According to ML-r²SCAN, Sr<sub>2</sub>PdPt<sub>3</sub>Zn<sub>4</sub> in #115 has a lightness in the CIE L*a*b* color space of 81.3.